Estimates, from a fitted model

Table. ML-estimated band gap [eV].
MgS3Ta (space group Pnma): 0.92
CsCeSn1.3Si0.7Se6: 1.73
Mg0.01Cd0.99Se: 1.80
RbAg2SbS3: 2.14
La2CuPtO6: 1.42
Li2InAgBr6: 3.02
K2SeI6: 1.32
NaNb4O11: 3.42
Cs3Au2Br9: 1.68
CsSmSe2 (space group R-3m): 2.91
Ge0.97Ti0.03O2: 4.62
Cu1.2Mg1.8O4: 1.52
Al2Zn3In6Te15: 1.54
Te0.71Se0.29 (space group P1): 0.71
Nd5As2Cl3O9: 3.92
CCl3Rb: 5.17
K5Ag2Sb3As9: 1.16
RbEuSe2: 1.49
Rh2Te0.95Se0.05O6: 1.54
Y1.96Eu0.04K0.3O2.92: 5.66
Rb0.3Cs0.7DyTe2: 2.20
Cs2AgBiBr1.02I4.98: 1.99
AgSrCO3F: 4.23
La0.6Ti1.4O2.28N0.66: 0.70
Cu3NbS3.96Se0.04: 2.58
Zn0.83Co0.17O: 3.26
BiTe0.94O0.06Br: 0.60
Ba2InAlSe5: 2.51
Br22Cs12Se3Sr2: 2.75
ZnHg3S1.98Se0.02Cl4: 2.55
Zr0.53Ti0.47S3 (space group P2_1/m): 1.41
Na4Ce2Te3O15: 2.78